Approximate values from a learned model for materials that may not exist (not simulated directly):

According to ML-r2SCAN meta-GGA, ScCoGa2 [Cmcm] has a mean interband ε2 from 800 to 2500 nm of 28.
According to ML-r2SCAN meta-GGA, Sb10S19 [P42/n] has a distance to the next valence band of 0.00 eV.
At the ML-r2SCAN+rVV10 level, C14H15BrClGa3S3 [P-1] shows an electron mass (along c) of 3 m_e.
According to ML-r2SCAN meta-GGA, a neutral vacancy on the Ir sublattice (V_Ir) in SrLaIr4 [F-43m] (Ir-rich limit) has a change of net moment of 0.0 μB.